Estimated by a model fitted to DFT

compound  symmetry  system  method  result
wurtzite gallium mononitride  P63mc, hexagonal  Y–Ga complex (Y_{Ga}–Ga_{i})  ML-HSE06  complex binding energy (Fermi level at the valence band maximum, positive means attraction) 1 eV
HfZrO4  Pc  B on Zr's site next to Si on Hf's site, an ordered alloy  surrogate HSE06  complex binding energy (Fermi level in the middle of the gap, positive means attraction) 0.79 eV
m-zirconium(IV) oxide  -  Sr–W complex (Sr_{Zr}–W_{Zr})  ML-HSE06  complex binding energy (Sr_{Zr} (q = -2) + W_{Zr} (q = 0) → (Sr_{Zr}–W_{Zr}) (q = -2), positive means attraction) 0.18 eV
indium gallium zinc oxide (InGaZnO4)  P2/m, monoclinic  Hf–Li complex (Hf_{Zn}–Li_{Ga}), ordered alloy phase  surrogate HSE06  complex binding energy (Hf_{Zn} (q = +2) + Li_{Ga} (q = -1) → (Hf_{Zn}–Li_{Ga}) (q = +1), positive means attraction) 1.01 eV
monoclinic hafnium(IV) oxide  P21/c, monoclinic  C–Co complex (C_{Hf}–Co_{i})  ML-predicted HSE06  complex binding energy (neutral defects, positive means attraction) 2.24 eV
diamond cubic elemental silicon  Fd-3m, cubic  Cl–Co complex (Cl_{i}–Co_{i})  ML-estimated HSE06  complex binding energy (neutral defects, positive means attraction) 0.93 eV
bixbyite diindium trioxide  -  Ge–Se complex (Ge_{In}–Se_{O})  estimated HSE06  complex binding energy (Ge_{In} (q = +1) + Se_{O} (q = +2) → (Ge_{In}–Se_{O}) (q = +3), positive means attraction) -0.15 eV
anatase (titanium(IV) oxide)  -  Ag–F complex (Ag_{Ti}–F_{O})  ML-predicted HSE06  complex binding energy (neutral defects, positive means attraction) 3 eV
α-Al2O3  R-3c  S on O's site next to a vacancy of Al  ML-HSE06  complex binding energy (S_{O} (q = +2) + v_{Al} (q = +2) → (S_{O}–v_{Al}) (q = +4), positive means attraction) 6.74 eV
beta-Si3N4  P63/m  Li on Si's site next to a vacancy of Si  estimated HSE06  complex binding energy (Li_{Si} (q = -1) + v_{Si} (q = -1) → (Li_{Si}–v_{Si}) (q = -2), positive means attraction) 1.22 eV
wurtzite AlN  P63mc  Ca on Al's site next to Fe on Al's site  ML-predicted HSE06  complex binding energy (Ca_{Al} (q = -1) + Fe_{Al} (q = 0) → (Ca_{Al}–Fe_{Al}) (q = -1), positive means attraction) 0.16 eV
4H-carborundum  -  Mg–Mn complex (Mg_{Si}–Mn_{i})  ML-predicted HSE06  complex binding energy (Mg_{Si} (q = -1) + Mn_{i} (q = +2) → (Mg_{Si}–Mn_{i}) (q = +1), positive means attraction) 2.88 eV
cubic zinc telluride  -  Nb–P complex (Nb_{Zn}–P_{Zn})  ML-HSE06  complex binding energy (Fermi level at the valence band maximum, positive means attraction) -0.07 eV
alpha-quartz SiO2  P3221  vacancy of Si next to interstitial Cu  ML-estimated HSE06  complex binding energy (v_{Si} (q = -3) + Cu_{i} (q = +1) → (v_{Si}–Cu_{i}) (q = -2), positive means attraction) 5.61 eV
zincblende gallium monophosphide  F-43m, cubic  Cl–Y complex (Cl_{P}–Y_{Ga})  surrogate HSE06  complex binding energy (Cl_{P} (q = +2) + Y_{Ga} (q = 0) → (Cl_{P}–Y_{Ga}) (q = +2), positive means attraction) 0.4 eV
zinc-blende GaAs  F-43m  Si on Ga's site next to Ta on Ga's site  estimated HSE06  complex binding energy (Si_{Ga} (q = +1) + Ta_{Ga} (q = +2) → (Si_{Ga}–Ta_{Ga}) (q = +3), positive means attraction) -0.58 eV
sinoite (disilicon dinitride oxide)  -  Ga–Ga complex (Ga_{Si}–Ga_{Si})  ML-estimated HSE06  complex binding energy (Fermi level at the valence band maximum, positive means attraction) 0.54 eV
CuAu-I ordered InGaAs2  P-4m2, tetragonal  Al–Zr complex (Al_{Ga}–Zr_{In}), ordered alloy phase  ML-estimated HSE06  complex binding energy (Fermi level at the conduction band minimum, positive means attraction) -0.04 eV
rutile germanium(IV) oxide  P42/mnm, tetragonal  Ga–Ga complex (Ga_{Ge}–Ga_{Ge})  estimated HSE06  complex binding energy (Fermi level at the conduction band minimum, positive means attraction) -0.44 eV
hafnium(IV) silicate (HfSiO4)  I41/amd, tetragonal  W–Cu complex (W_{Hf}–Cu_{i})  ML-HSE06  complex binding energy (W_{Hf} (q = -3) + Cu_{i} (q = -1) → (W_{Hf}–Cu_{i}) (q = -4), positive means attraction) 1.55 eV
cubic scandium sesquioxide  Ia-3, cubic  P–Ta complex (P_{Sc}–Ta_{Sc})  surrogate HSE06  complex binding energy (P_{Sc} (q = +2) + Ta_{Sc} (q = +2) → (P_{Sc}–Ta_{Sc}) (q = +4), positive means attraction) -0.24 eV
ceria (ceric oxide)  -  Ta–Te complex (Ta_{Ce}–Te_{O})  ML-HSE06  complex binding energy (Ta_{Ce} (q = +1) + Te_{O} (q = 0) → (Ta_{Ce}–Te_{O}) (q = +1), positive means attraction) 1.08 eV
cubic yttrium sesquioxide  Ia-3, cubic  Na–vacancy complex (Na_{Y}–v_{Y})  ML-HSE06  complex binding energy (Na_{Y} (q = -2) + v_{Y} (q = 0) → (Na_{Y}–v_{Y}) (q = -2), positive means attraction) 0.55 eV
h-boron nitride  -  Ta–Co complex (Ta_{B}–Co_{i})  estimated HSE06  complex binding energy (neutral defects, positive means attraction) 2.57 eV
rutile tin(IV) oxide  -  P–Zn complex (P_{O}–Zn_{Sn})  ML-estimated HSE06  complex binding energy (P_{O} (q = +1) + Zn_{Sn} (q = -2) → (P_{O}–Zn_{Sn}) (q = -1), positive means attraction) 1.88 eV
zincblende indium monophosphide  -  B–Sn complex (B_{In}–Sn_{In})  surrogate HSE06  complex binding energy (Fermi level in the middle of the gap, positive means attraction) -0.03 eV
A-lanthanum sesquioxide  -  Fe–H complex (Fe_{i}–H_{i})  ML-estimated HSE06  complex binding energy (neutral defects, positive means attraction) 2.26 eV
zincblende gallium(III) antimonide  -  Mo–F complex (Mo_{Ga}–F_{i})  estimated HSE06  complex binding energy (neutral defects, positive means attraction) 0.81 eV
romarchite (tin(II) oxide)  -  C–Na complex (C_{Sn}–Na_{i})  ML-estimated HSE06  complex binding energy (neutral defects, positive means attraction) 0.61 eV
cubic diamond (carbon)  -  Ga–Cr complex (Ga_{C}–Cr_{i})  ML-estimated HSE06  complex binding energy (Ga_{C} (q = -1) + Cr_{i} (q = +2) → (Ga_{C}–Cr_{i}) (q = +1), positive means attraction) 3.28 eV
diamond-cubic Ge  Fd-3m  N on Ge's site next to Te on Ge's site  estimated HSE06  complex binding energy (N_{Ge} (q = -1) + Te_{Ge} (q = +2) → (N_{Ge}–Te_{Ge}) (q = +1), positive means attraction) 1.77 eV
zincblende SiGe  F-43m, cubic  Sc–vacancy complex (Sc_{Ge}–v_{Ge}), ordered alloy phase  estimated HSE06  complex binding energy (Sc_{Ge} (q = -1) + v_{Ge} (q = 0) → (Sc_{Ge}–v_{Ge}) (q = -1), positive means attraction) 0.7 eV